ML-r²SCAN predicts that Co8PtGa2 (space group C2/m, monoclinic) has a C_abs/V of a small sphere in water (400–700 nm) of 16.2 μm²/μm³.
ML-r²SCAN predicts that La2Pd3PtBi4 (space group P-4m2, tetragonal) has a C_abs/V of a small sphere in water (400–700 nm) of 18.0 μm²/μm³.
ML-r²SCAN gives Ca2Al3Si (space group R-3m, rhombohedral) a C_abs/V of a small sphere in water (400–700 nm) of 15.7 μm²/μm³.
ML-r²SCAN predicts that MnNiPtZn (space group F-43m, cubic) has a C_abs/V of a small sphere in water (400–700 nm) of 19.2 μm²/μm³.
ML-r²SCAN gives NiRu2Ge2B (space group P4/mmm, tetragonal) a C_abs/V of a small sphere in water (400–700 nm) of 12.1 μm²/μm³.
ML-r2SCAN+rVV10 predicts that Ba3SbN (space group Pm-3m, cubic) has a C_abs/V of a small sphere in water (400–700 nm) of 10.2 μm²/μm³.
ML-r²SCAN predicts that Ga2Ir5Mg5 (space group R-3m, rhombohedral) has a C_abs/V of a small sphere in water (400–700 nm) of 18.6 μm²/μm³.
ML-r²SCAN predicts that BaLa3Sc2In4 (space group P4/mmm, tetragonal) has a C_abs/V of a small sphere in water (400–700 nm) of 19.7 μm²/μm³.
ML-r²SCAN gives BaAgP (space group P-6m2, hexagonal) a C_abs/V of a small sphere in water (400–700 nm) of 10.6 μm²/μm³.
ML-r²SCAN predicts that Hf3Co26Ni3Ir (space group P63/mmc) has a C_abs/V of a small sphere in water (400–700 nm) of 12.1 μm²/μm³.
ML-r²SCAN gives La2Pd3Ag4 (space group C2/m) a C_abs/V of a small sphere in water (400–700 nm) of 17.6 μm²/μm³.
ML-r²SCAN predicts that ZrMg3Pd2 (space group Fd-3m, cubic) has a C_abs/V of a small sphere in water (400–700 nm) of 17.2 μm²/μm³.
ML-r²SCAN predicts that Pd6SnSbTe (space group I4mm, tetragonal) has a C_abs/V of a small sphere in water (400–700 nm) of 20.3 μm²/μm³.
ML-r²SCAN predicts that Na8PdGa (space group P4/nmm, tetragonal) has a C_abs/V of a small sphere in water (400–700 nm) of 57.0 μm²/μm³.
ML-r²SCAN gives NbGa3Cr4 (space group P4/mmm, tetragonal) a C_abs/V of a small sphere in water (400–700 nm) of 9.6 μm²/μm³.
ML-r²SCAN predicts that Cr2Co3Ni10Ir9 (space group C2/m) has a C_abs/V of a small sphere in water (400–700 nm) of 9.4 μm²/μm³.